Values estimated by a neural network for possibly hypothetical materials:

1. H₁₃C₉N₈O₅ (#14), migration of the H interstitial, ion charge: 2, path: the easiest: ML-r²SCAN on a learned potential's paths migration barrier 0.55 eV
2. wurtzite-stannite Cu₂MgSiS₄(110)/tetragonal CuAl₂(110) interface: ML-r²SCAN+rVV10 (remark: this method failed a lab check) ideal work of separation 0.85 J m⁻²
3. CsSi₃BP₄ (#11): ML-r²SCAN+rVV10 average LTC at 300 K excluding isotope scattering, from r2SCAN Boltzmann transport calculations 5.2 W/m·K
4. fcc Ga, dilute Ca dopant: ML-r2SCAN solution enthalpy referenced to the pure solute element -0.78 eV
5. ScCuW2O8 (P212121): ML-r2SCAN me* 3.7 m₀
6. AgCrZrS₄(001) surface (#8): ML-r2SCAN surface formation energy 0.35 J m⁻²
7. La3GaOSe5 (Pnma): ML-HSE06 predicted Eg 1.48 eV
8. Na₂MgGeS₄ (#82), Mg interstitial: ML-r²SCAN+rVV10 with HSE06 band edges (remark: further charges may be stable) donor level (0/+) above Ev 2.63 eV
9. HgTa2O6 (Pnma): ML-GW (G0W0@r²SCAN) predicted Eg 4.11 eV
10. β-Ga₁.₂₅Al₀.₇₅O₃/β-Al₀.₅In₀.₂₅Ga₁.₂₅O₃ heterojunction on a (2̄01) β-Ga₂O₃ substrate: an ML model of a dielectric-dependent hybrid with spin–orbit coupling (remark: this method failed a lab check) electron barrier from β-Al₀.₇₅Ga₁.₂₅O₃ into β-Al₀.₅In₀.₂₅Ga₁.₂₅O₃ -0.30 eV
11. SrYLuGeO₆ (#7): ML-r2SCAN modulus of rigidity (G) 88 GPa
12. La₅GaTe₈ (#82): ML-r²SCAN+rVV10 ΔEf -1.69 eV atom⁻¹